These calculated values have been blurred a little, so none is exact

## ferroelectric orthorhombic HfO2, complex of C replacing an O atom and Ta at a Hf site
approximate HSE06 results
binding energy of the neutral pair: 2.56 eV

## SiC [F-43m], oxygen migration by the vacancy mechanism, 3C, on Si's site, paired with a vacancy of Si, charge 0, unpaired electrons: 2
approximate r2SCAN results
remark: The search reached its limit of time before it had tried every likely hop, so a lower path is likelier than usual; In r2SCAN the search met a form with two or more host atoms on other elements' sites, 4.7 eV under the path's top; The r2SCAN search in 128 sites also met a path whose top is at only about 6.1 eV; If the spin changes on the way, to 0 unpaired electrons, the barrier in r2SCAN could be as low as 4.90 eV, or lower if opposite spins part; If the spin changes on the way, to 0 unpaired electrons, the barrier in HSE06 could be as low as 5.23 eV, or lower if opposite spins part; In r2SCAN, in the smaller cell, this record's own spin lies at only 5.03 eV at the highest saddle of the path with 0 unpaired electrons
migration barrier (in all three dimensions): 7.04 eV

## α-quartz SiO2, first-neighbour pair formed by S on the O sublattice and a vacant O site
approximate HSE06 results
binding energy of the 0 complex: 0.73 eV

## corundum (Al2O3), Zn on the Al site beside a C_O substitution
approximate HSE06 results
remark: C_O–Zn_Al(+3) has rearranged away from the named sites; C_O(+4) may not be converged
fixed-charge binding energy (q = +3): 3.18 eV

## GaAs, interstitial Ni atoms in the 0 charge state, zinc-blende
approximate r2SCAN results
energy barrier for diffusion (excluding formation) (in all three dimensions): 0.04 eV

## zinc-blende CdTe [F-43m], Te vacancy in the first coordination shell of P at a site normally held by Te
approximate HSE06 results
binding energy in the neutral charge state: 1.34 eV

## molybdenite (MoS2) [P63/mmc], one F atom in place of a host S atom as a nearest neighbour of substitutional O on the S site
approximate HSE06 results
equilibrium binding energy at mid-gap: 0 eV

## silicon, one O atom in an interstitial position and Au substituting for Si on neighbouring sites
approximate HSE06 results
binding energy (positive if they attract) (Au_Si(0) + O_i(0) → Au_Si–O_i(0)): 0.61 eV

## HfZrO4 [Pc], nearest-neighbour pair of one Ta atom in place of a host Hf atom and a vacant Zr site, an ordered alloy
approximate HSE06 results
remark: the host may rearrange around Ta_Hf–v_Zr(0); Ta_Hf–v_Zr can rearrange into a lower defect; v_Zr(0) can rearrange into a lower defect; the host may rearrange around v_Zr(0); v_Zr can rearrange into a lower defect
E_B (neutral): 3.31 eV

## m-ZrO2, Mg in place of one Zr atom next to Ta on the Zr site
approximate HSE06 results
remark: the host may rearrange around Mg_Zr–Ta_Zr(+1)
+1/-1 level relative to the VBM: 0.65 eV

## wurtzite GaN [P63mc], Si_Ga-V_N pair
approximate HSE06 results
binding energy (positive if they attract) (Fermi level at mid-gap): -1.4 eV

## rhombohedral perovskite LaAlO3, nearest-neighbour pair of Si on the Al sublattice and the V_O defect
approximate HSE06 results
binding energy associated with Si_Al(+1) + v_O(+1) → Si_Al–v_O(+2): 0.17 eV

## rutile TiO2 [P42/mnm], first-neighbour pair formed by the V_O defect and one H atom in an interstitial position
approximate HSE06 results
remark: sensitive to the host's soft mode; the atom fills the vacancy
binding energy (positive if they attract) (v_O(0) + H_i(0) → v_O–H_i(0)): 0.65 eV

## hafnon (HfSiO4), P_Si-Y_Hf complex
approximate HSE06 results
binding energy, neutral complex from neutral partners: 6.76 eV

## La2O3 [P-3m1], He migration by the interstitial mechanism, hexagonal, charge 0
approximate r2SCAN results
remark: The lowest form's or the saddle's largest moves, in the smaller cell and then in HSE06, add up to over 0.8 Å, so HSE06's value is less sure
migration enthalpy (within the (0 0 1) plane): 1.36 eV

## wurtzite ZnO, S occupying one O site immediately neighbouring the V_O defect
approximate HSE06 results
energy gain upon S_O(0) + v_O(+2) → S_O–v_O(+2): 0.36 eV

## alpha-SnO [P4/nmm], vacancy left by a missing Sn atom adjacent to In on the Sn sublattice
approximate HSE06 results
position of the -1/-3 level above the VBM: -0.03 eV

## BN [F-43m], vacancy-assisted Hf on B sites (with V_B) with charge -2, zinc-blende
approximate r2SCAN results
migration energy (in all three dimensions): 4.52 eV

## fluorite CaF2, Ar atom at an interstitial site, q = 0
approximate HSE06 results
hopping barrier for long-range diffusion (in all three dimensions): 1.11 eV

## ZnTe [F-43m], F migration by the interstitial mechanism, zinc-blende, charge -1
approximate HSE06 results
migration barrier (in all three dimensions): 1.35 eV

## InGaAs2 [P-4m2], interstitial Hf atoms in charge state +2, ordered zinc-blende
approximate r2SCAN results
migration energy (within the (0 0 1) plane): 1.21 eV

## cubic InP [F-43m], O_P-S_P complex
approximate HSE06 results
complex binding energy with E_F at the valence band's top: -0.06 eV

## wurtzite AlN [P63mc], Si occupying one Al site paired with S substituting for N at nearest-neighbour distance
approximate HSE06 results
remark: at or just beyond a band edge in HSE06
charge transition level (0/-2) below the conduction band minimum: -0.51 eV

## GeO2 [P42/mnm], mobile interstitial Ru carrying total charge +2, rutile
approximate r2SCAN results
migration energy (along [1 0 0]): 2.92 eV